# Neural-network predictions for known or invented materials (not first-principles results)

formula; functional; unrelaxed separation energy per unit area [J/m²]
Zn (101̄0)/1L PtS₂ junction; ML-r2SCAN+rVV10; 0.51
Mg (101̄0)/1L h-BN junction; ML-r2SCAN+rVV10; 0.20
monolayer MoSSe (S side down) on Sb(0001); ML-r2SCAN+rVV10; 0.26
RuO₂ (110)/1L SnSe junction; ML-r2SCAN+rVV10; 1.81
TaSe₂/1L SnSe₂ junction; ML-r2SCAN+rVV10; 0.24
Sn (101)/1L α-In₂Se₃ (tetrahedral In down) junction; ML-r2SCAN+rVV10; 0.28
monolayer GaSe on Fe(110); ML-r2SCAN+rVV10; 1.07
AuIn₂ (111)/1L GeS junction; ML-r2SCAN+rVV10; 0.59
TiN (100)/1L PdSe₂ junction; ML-r2SCAN+rVV10; 1.42
Sb (0001)/1L PbI₂ junction; ML-r2SCAN+rVV10; 0.19
Zn (101̄0)/1L PbI₂ junction; ML-r2SCAN+rVV10; 0.25
monolayer GeS on Cd(10-10); ML-r2SCAN+rVV10; 0.50
As (0001)/1L MoSi₂N₄ junction; ML-r2SCAN+rVV10; 0.26
Mo (100)/1L HfSe₂ junction; ML-r2SCAN+rVV10; 2.05
monolayer PtS2 on Zn(0001); ML-r2SCAN+rVV10; 0.58
monolayer MoSi2N4 on TiC(100); ML-r2SCAN+rVV10; 0.39
monolayer Bi2Se3 on Pb(100); ML-r2SCAN+rVV10; 0.41
monolayer PbI2 on Ru(0001); ML-r2SCAN+rVV10; 0.71
NbN (100)/1L PdS₂ junction; ML-r2SCAN+rVV10; 2.51
VTe₂/1L BiOI junction; ML-r2SCAN+rVV10; 0.23
monolayer BiOBr on HfSiS; ML-r2SCAN+rVV10; 0.23
V (110)/1L GaTe junction; ML-r2SCAN+rVV10; 1.40
TaN (100)/1L ZrSe₂ junction; ML-r2SCAN+rVV10; 1.69
Tl (101̄0)/1L ZrS₂ junction; ML-r2SCAN+rVV10; 0.56
Ir (100)/1L WSSe (S side down) junction; ML-r2SCAN+rVV10; 1.65
monolayer MoTe2 on graphite; ML-r2SCAN+rVV10; 0.33
monolayer MoSi2N4 on TiN(100); ML-r2SCAN+rVV10; 0.53
monolayer GaSe on Sb(0001); ML-r2SCAN+rVV10; 0.22
Bi (011̄2)/1L MoSi₂N₄ junction; ML-r2SCAN+rVV10; 0.29
RuO₂ (110)/1L SnO junction; ML-r2SCAN+rVV10; 1.58
Co (101̄0)/1L arsenene junction; ML-r2SCAN+rVV10; 2.03
Cu₃Au (111)/1L BiOBr junction; ML-r2SCAN+rVV10; 0.41